NaAc(CO3)2 (Pmc21) / ML-r²SCAN, quasi-harmonic to first order / mean linear thermal expansion at 300 K by r2SCAN: 15.0 10⁻⁶/K
K2MnGeSb2 (Pbca) / ML-r²SCAN+rVV10 / electron effective mass: 1.07 electron masses
ordered TaGe0.25Si1.75 (P3212), (2-1-12) surface plane / ML-RPBE / adsorption energy of H by RPBE: -0.26 eV
a-In–Ge–Sb–S (13 at.% In, 27 at.% Ge, 23 at.% Sb and 37 at.% S) / ML-r²SCAN+rVV10 (remark: a learned potential made the glass) / formation energy: -0.17 eV/atom
MgSi2Ge6C8 (R32), temperature: 300 / ML-r²SCAN / mean lattice thermal conductivity with one isotope of each element at 300 K by the Boltzmann equation in r2SCAN: 63 W/(m K)
BaSr2B (Cmcm) / ML-r²SCAN+rVV10 / formation energy: 0.04 eV per atom
Ta5S8 (P63/mmc) / ML-r²SCAN / formation energy: -1.24 eV per atom
AgAuBr2 (C2/m), (31-1) surface plane, from the bulk band edges / ML-r²SCAN+rVV10 / ionization energy: 6.05 eV
amorphous Al51Sr45C4 oxide / ML-r²SCAN with HSE06's shift (remark: a learned potential made the glass; this method failed a lab check) / predicted Tauc gap: 5.00 eV
Cu2Nb2O7 (C2/c) / ML-r²SCAN+U / shear modulus: 31.4 GPa
InAs0.4375P0.5625/GaAs0.5625Sb0.4375 heterojunction on GaP0.4375Sb0.5625(110) / ML-HSE06 + SOC (remark: this method failed a lab check) / electron barrier from the first layer into the second: 0.30 eV
ZrPb7O16 (Immm), O migration by the vacancy mechanism, charge: -2, path: the easiest / ML-r²SCAN on a learned potential's paths / migration barrier: 0.85 eV
Ag(111)/1L antimonene contact / ML-r²SCAN+rVV10 with HSE06 band edges (remark: this method failed a lab check) / electron barrier: 0.59 eV
a-AlLaBaOx (Al:La:Ba = 48:36:16) / ML-r²SCAN+rVV10 (remark: a learned potential made the glass) / density: 4.82 g/cm³
a-BGaSiOx (B:Ga:Si = 39:36:25) / ML-r²SCAN+rVV10 (remark: a learned potential made the glass) / Young's modulus: 54 GPa
Ba3Tl(BO3)3 (R-3), (10-14) surface plane / ML-r²SCAN / surface energy: 0.73 J/m²
CaIrAlSi2 (I-4m2) / ML-r²SCAN / plasma frequency: 4.04 eV
S dissolved in Pt at 800 K / ML-r²SCAN / free energy of segregation to grain boundaries: -1.16 eV
BaSr7Fe4Nb4O24 (P3m1), (11-20) surface / ML-r²SCAN / ionization energy: 5.70 eV
Bi4In2Te9 (P-3c1) / ML-r²SCAN+rVV10 / shear modulus: 15.6 GPa
KLi6TaO6 (R-3m) / ML-r²SCAN / formation energy: -2.39 eV per atom
SnMoO4 (Pnma) / ML-HSE06 / electronic permittivity: 4.20
I-42d ZnGeP2(100) on P42/mnm NiF2(100) / ML-r²SCAN+rVV10 with HSE06 band edges / valence offset (film less substrate): 2.90 eV
Ca2Pd2YGe3 (Cm) / ML-r²SCAN / plasma frequency: 3.31 eV